These calculated values have been blurred a little, so none is exact

Task: estimate the approximate HSE06 result for the Si_Hf-Cu_i pair in monoclinic HfO2.
Answer: binding energy (positive if they attract) (Si_Hf(0) + Cu_i(+1) → Si_Hf–Cu_i(+1)) 1.32 eV

Q: What does approximate HSE06 give for the nearest-neighbour configuration of C substituting for O and the C_Al substitutional defect in corundum (Al2O3) (remark: a level of C_Al–C_O may be missing)?
A: The binding energy for all-neutral constituents is 5.54 eV.